| compound | symmetry | system | theory | remark | result |
|---|---|---|---|---|---|
| ordered SnSe0.75Te0.25 | Pmn21 | - | ML-HSE06 | - | estimated band gap 0.5 eV |
| amorphous W20Zr6.7O73.3 | - | - | ML-r²SCAN | a learned potential made the glass | static dielectric constant 12 |
| Sn/Si0.75Ge0.25 on Si0.71875Ge0.28125(001) | - | - | ML-HSE06 + spin-orbit coupling | this method failed a lab check | electron barrier from the first layer into the second -0.2 eV |
| trigonal La2O3 (0001)/cubic Ge (111) heterointerface, lattice match 2 | - | - | ML-r2SCAN+rVV10 with HSE06 band edges | - | valence offset (film less substrate) -3.3 eV |
| CrBi2O6 | C2/m | - | ML-r²SCAN | - | estimated band gap 1.1 eV |
| CuSc on amorphous HfO2 | - | - | ML-r²SCAN | a learned potential made the glass | unrelaxed work of separation 3.7 J/m² |
| Co2Te2O7At2 | P-1 | (011) surface, from the bulk band edges | ML-HSE06 | - | ionization potential 6.1 eV |
| Mn | I-43m | dilute Ti solute | ML-r²SCAN | - | heat of solution from its element -0.5 eV |
| amorphous boron bismuth aluminum oxynitride (Bi/(B+Bi+Al) = 0.34, Al/(B+Bi+Al) = 0.28, N/(N+O) = 0.13) | - | - | ML-r2SCAN+rVV10 | a learned potential made the glass | Young's modulus 64 GPa |
| Sb in the W matrix (T = 600 K) | - | - | ML-r²SCAN | - | free energy of segregation to grain boundaries -1.8 eV |
| α-Ti3SiC2 (0001)/hexagonal BeO (10-10) stack, lattice match 2 | - | - | ML-r2SCAN+rVV10 | this method failed a lab check | work of separation 1.6 J/m² |
| GeV4O8 | I-4m2 | Ge and V on each other's sites, charge: 0 | ML-r²SCAN | - | energy to exchange two nearby atoms 1.4 eV |